# Estimates from a network trained on simulations for possibly hypothetical materials (not simulated directly)

Within ML-PBEsol, Sc2Ta2Se2N3 in R-3m is found to have an electron-phonon resistivity at 300 K of 73 uOhm cm. Ti2Si in Pnnm was studied in ML-r2SCAN, where its electron-phonon resistivity at 300 K equals 45.5 uOhm cm. Within ML-PBEsol, Co2Zr2Sc in P4/mbm is found to have an electron-phonon resistivity at 300 K of 110 uOhm cm. Mg6Sn2N in Fm-3m was studied in ML-r2SCAN, where its electron-phonon resistivity at 300 K equals 32.1 uOhm cm. Within ML-r2SCAN, V4Lu2C5 in C2/m is found to have an electron-phonon resistivity at 300 K of 50 uOhm cm. Within ML-r2SCAN, La3Ta5B4Pt7W4 in Cmmm is found to have an electron-phonon resistivity at 300 K of 61 uOhm cm. Within ML-r2SCAN, HfSc4Ti2Si2N5 in R-3 is found to have an electron-phonon resistivity at 300 K of 36.1 uOhm cm. U2TlO5 in Cmcm was studied in ML-r2SCAN, where its electron-phonon resistivity at 300 K equals 90 uOhm cm. Cu9Ga2BS12 in P21/m was studied in ML-PBEsol, where its electron-phonon resistivity at 300 K equals 61 uOhm cm. Within ML-r2SCAN, RhCa2Sn6 in P-3m1 is found to have an electron-phonon resistivity at 300 K of 40.5 uOhm cm. Within ML-PBEsol, SnPt2Pd4Si2 in P42nm is found to have an electron-phonon resistivity at 300 K of 16.4 uOhm cm. Within ML-PBEsol + SOC, Bi3Ti4Ta4Nd3 in P4mm is found to have an electron-phonon resistivity at 300 K of 85 uOhm cm.